Wherever a method is named below, the value is a machine-learned estimate of what it would give, not a calculation or measurement. Some random noise has been added.

Next is the complex formed when interstitial vanadium joins a complex of one vacancy and one Be on adjoining lattice sites in α-Ge, where ML-DFT-HSE06 puts the capture energy (drop in energy on adding one neutral interstitial to the neutral cluster) at 3.23 eV.
Method: ML-DFT-HSE06; property: binding energy of the added interstitial; structure: the complex formed when the tungsten interstitial joins the BiV complex in Si-I (remark: all defects neutral); value: 2.8 eV.
Our ML-DFT-HSE06 estimate of the association energy (positive if bound) for neutral pair from neutral constituents for the (Bi_Ge–Ti_i) defect complex in germanium is about 0.02 eV.
For the pairing energy (neutral defects, > 0 is attractive) for the $\mathrm{Re_{Si}}$–$\mathrm{Y_{Si}}$ pair in diamond cubic silicon (Fd$\bar{3}$m), the ML-DFT-HSE06 value is 3.05 eV.
For Cr(110) on TiN(110) (rock salt type) with an amount of chlorine equivalent to 1/3 ML trapped beneath the film (remark: not checked against measurements), we find the ML-DFT-r2SCAN interfacial work of separation to be about 0.5 J/m2.
The value we adopt for the ML-DFT-HSE06 binding energy E$_{b}$ (neutral pair from neutral constituents, energy released on pairing) of the H–Ta complex (H$_{\mathrm{Ge}}$–Ta$_{\mathrm{Si}}$) in zinc blende Si$_{0.5}$Ge$_{0.5}$ (ordered alloy) is about 3.13 eV.
At the ML-DFT-HSE06 level, the binding energy (positive if they attract) (between neutral defects) for a Ga_Ge-Hf_i pair in Ge is 1.61 eV.
If ML-DFT-HSE06 is used for a substitutional Na dopant adjacent to Cl in an interstitial position in diamond cubic silicon (Fd$\bar{3}$m, #227), the resulting E$_{bind}$ (neutral defects, > 0 is attractive) is 2.7 eV.
What does ML-DFT-HSE06 give for the neutral binding energy (referenced to the two isolated neutral defects, positive if pairing is favoured) of a single phosphorus atom replacing S as a nearest neighbour of the In_W substitutional defect in 1L WS₂? 0.72 eV.
Turning to one tungsten atom in an interstitial position at the interface of Au₂Ga on Si(110) (remark: an idealized interface), the ML-DFT-r2SCAN interfacial dopant segregation energy amounts to -1.4 eV.
Within the ML-DFT-HSE06 approximation, the binding energy (positive if they attract) (between neutral defects) for a nearest-neighbor Be_Mo–Nb_Mo pair in 2H-MoS2 (P63/mmc, no. 194) takes the value 0.7 eV.
The predicted relaxed work of separation for the Rh(001)-on-ZrSiO₄(101) (zircon type) interface carrying 3.4 atoms/nm² of zirconium (remark: not checked against measurements), using ML-DFT-r2SCAN, is about 2.9 J/m2.
For a defect pair of interstitial Hf and interstitial Al in zinc blende boron nitride, the binding energy for neutral defects (energy cost of separating the pair) at the ML-DFT-HSE06 level of theory is 1.14 eV.
This section concerns the Ag(111)/C-ended WC(0001) (tungsten carbide type) interface with 11.7 chlorine atoms per square nanometre (remark: not checked against measurements), whose work of adhesion (energy per area to part the interface into relaxed surfaces, leaving the impurity where the energy is lower) in ML-DFT-r2SCAN is 0.3 J/m2.
Our ML-DFT-HSE06 estimate of the binding energy (neutral defects, positive if bound) for an aluminum dopant on a gallium site next to an yttrium dopant on a gallium site in wurtzite GaN is about 0.91 eV.
Modelling the complex formed when an extra boron atom between lattice sites joins the S2V complex in diamond-cubic germanium with ML-DFT-HSE06, one finds that the interstitial trapping energy (energy before capture minus energy after, neutral charge states throughout) is about 3.1 eV.
The segregation energy per atom (most stable interface position minus a position inside the semiconductor) that ML-DFT-r2SCAN assigns to a single selenium atom replacing Ge at the buried interface of Ti₂Ga₃ (relaxed from COD 1522704)-covered Ge(111) (remark: an idealized interface) is -2.4 eV.
